Learned estimates of DFT results for materials that may not exist (not calculations):

With ML-DD-RSH-CAM, we obtain for Li incorporated on the Ca sublattice in BaCaS2 in P4/mmm (remark: further charges may be stable) a charge-state transition level (0/-1) under the CBM of 2.8 eV.

Calculations on Sn on Bi's site in Rb4Cu2BiAs in Amm2 with ML-HSE06 (remark: further charges may be stable) yield a charge-state transition level (0/-1) under the CBM of 0.8 eV.